Learned estimates of DFT results for real and hypothetical materials

Calculations on a-Ge49S19Sb18Te14 with ML-r2SCAN+rVV10 (remark: a learned potential made the glass) yield a mass density (ρ) of 5.01 g/cc. With ML-r2SCAN with HSE06's shift, we obtain for a-Si0.85K0.15O1.775 (remark: a learned potential made the glass; this method failed a lab check) a predicted optical band gap (Tauc) of 6.98 eV. Calculations on MoP2(111) on top of BaWO4(001) with ML-r2SCAN+rVV10 with HSE06 band edges (remark: this method failed a lab check) yield a Schottky barrier Φ_n of 1.89 eV. With ML-DFT-r2SCAN, we obtain for Ti6RhZn (Pm-3) a predicted E_g of 0.00 eV.